Surrogate-model predictions for real and hypothetical materials (not simulated directly).

When the cobalt disilicide (110)/MoSSe monolayer (S side down) junction is calculated with ML-r2SCAN+rVV10 with HSE06 band edges (remark: this method failed a lab check), the n-type Schottky barrier is 0.50 eV.
When the cobalt disilicide (111)/phosphorene monolayer junction is calculated with ML-r2SCAN+rVV10 with HSE06 band edges (remark: this method failed a lab check), the n-type Schottky barrier is 0.56 eV.
We ran ML-r2SCAN+rVV10 with HSE06 band edges on the titanium nitride (110)/tin monosulfide monolayer junction (remark: this method failed a lab check) and found that its n-type Schottky barrier is 1.05 eV.
We ran ML-r2SCAN+rVV10 with HSE06 band edges on the magnesium(0001)/tin selenide monolayer junction (remark: this method failed a lab check) and found that its n-type Schottky barrier is 0.47 eV.
We ran ML-r2SCAN+rVV10 with HSE06 band edges on monolayer antimonene on NbC(100) (remark: this method failed a lab check) and found that its n-type Schottky barrier is 0.43 eV.
When the HfSiS/WSSe monolayer (Se side down) junction is calculated with ML-r2SCAN+rVV10 with HSE06 band edges (remark: this method failed a lab check), the n-type Schottky barrier is 1.48 eV.
We ran ML-r2SCAN+rVV10 with HSE06 band edges on the vanadium disulfide/tin monoxide monolayer junction (remark: this method failed a lab check) and found that its n-type Schottky barrier is 2.99 eV.
When the zirconium silicon telluride/tin monoxide monolayer junction is calculated with ML-r2SCAN+rVV10 with HSE06 band edges (remark: this method failed a lab check), the n-type Schottky barrier is 2.22 eV.
When monolayer BiOCl on CuZn(110) is calculated with ML-r2SCAN+rVV10 with HSE06 band edges (remark: this method failed a lab check), the n-type Schottky barrier is -0.12 eV.
We ran ML-r2SCAN+rVV10 with HSE06 band edges on the titanium nitride (110)/tin diselenide monolayer junction (remark: this method failed a lab check) and found that its n-type Schottky barrier is 0.12 eV.
We ran ML-r2SCAN+rVV10 with HSE06 band edges on the copper(111)/molybdenum diselenide monolayer junction (remark: this method failed a lab check) and found that its n-type Schottky barrier is 0.60 eV.
We ran ML-r2SCAN+rVV10 with HSE06 band edges on the tantalum(110)/germanium selenide monolayer junction (remark: this method failed a lab check) and found that its n-type Schottky barrier is 1.06 eV.